ML-r2SCAN gives a largely disordered W3Ba gate electrode on Al2O3, with 4.5 interfacial O atoms per nm² (remark: a learned potential made the glass; this method failed a lab check) a WF_eff of 3.04 eV.
ML-r2SCAN gives a crystalline NbTaN2 gate electrode on HfO2 (remark: a learned potential made the glass; this method failed a lab check) a WF_eff of 4.49 eV.
ML-r2SCAN predicts that crystalline HfTiC2 on amorphous Al2O3 with 7 O/nm² between them (remark: a learned potential made the glass; this method failed a lab check) has a WF_eff of 4.19 eV.
ML-r2SCAN gives Sc3Be on amorphous ZrO2 (remark: a learned potential made the glass; this method failed a lab check) a WF_eff of 3.61 eV.
ML-r2SCAN gives a Bi3W gate electrode on HfO2, with 2 interfacial O atoms per nm² (remark: a learned potential made the glass; this method failed a lab check) a WF_eff of 4.57 eV.
ML-r2SCAN gives a Mg3Sn gate electrode on ZrO2 (remark: a learned potential made the glass; this method failed a lab check) a WF_eff of 3.48 eV.
ML-r2SCAN gives a MnCo gate electrode on ZrO2 (remark: a learned potential made the glass; this method failed a lab check) a WF_eff of 4.30 eV.
ML-r2SCAN predicts that a crystalline Ag3Mo gate electrode on Al2O3, with 4.5 interfacial O atoms per nm² (remark: a learned potential made the glass; this method failed a lab check) has a WF_eff of 5.28 eV.
ML-r2SCAN predicts that a crystalline Hf3TiN4 gate electrode on Al2O3, with 7 interfacial O atoms per nm² (remark: a learned potential made the glass; this method failed a lab check) has a WF_eff of 4.88 eV.
ML-r2SCAN predicts that a crystalline Ru3Sc gate electrode on Al2O3 (remark: a learned potential made the glass; this method failed a lab check) has a WF_eff of 4.16 eV.
ML-r2SCAN predicts that Mg3Ba on amorphous HfO2 (remark: a learned potential made the glass; this method failed a lab check) has a WF_eff of 3.21 eV.
ML-r2SCAN gives a crystalline NbSi gate electrode on ZrO2 (remark: a learned potential made the glass; this method failed a lab check) a WF_eff of 3.96 eV.